Machine-learning estimates for known or invented materials (not first-principles results):

ML-r2SCAN+rVV10 with HSE06 band edges run on cubic TiW(100) [bcc (100)] contact to trigonal SiO2(10-10) (remark: this method failed a lab check) finished: Schottky barrier to the conduction band = 2.9 eV
ML-r2SCAN+rVV10 with HSE06 band edges run on TaN(10-10) [P-62m] contact to scheelite CaWO4(112) (remark: this method failed a lab check) finished: Schottky barrier to the conduction band = 0.9 eV
ML-r2SCAN+rVV10 with HSE06 band edges run on cubic Ca(111) contact to apatite Ca5P3O12F(0001) (remark: this method failed a lab check) finished: Schottky barrier to the conduction band = 1.7 eV
ML-r2SCAN+rVV10 with HSE06 band edges run on cubic LaTe(100) contact to cubic Ar(100) (remark: this method failed a lab check) finished: Schottky barrier to the conduction band = 2.1 eV
ML-r2SCAN+rVV10 with HSE06 band edges run on D03 LaMg3(100) contact to cubic PbS(100) (remark: this method failed a lab check) finished: Schottky barrier to the conduction band = -0.1 eV
ML-r2SCAN+rVV10 with HSE06 band edges run on orthorhombic Nb3B4(001) contact to monoclinic Ta2O5(111) (remark: this method failed a lab check) finished: Schottky barrier to the conduction band = 0.6 eV
ML-r2SCAN+rVV10 with HSE06 band edges run on cubic SrTl(100) contact to trigonal SrMg2N2(10-11) (remark: this method failed a lab check) finished: Schottky barrier to the conduction band = 1.9 eV
ML-r2SCAN+rVV10 with HSE06 band edges run on cubic LaTe(100) contact to anti-Ruddlesden-Popper Ca4P2O(101) (remark: this method failed a lab check) finished: Schottky barrier to the conduction band = 0.4 eV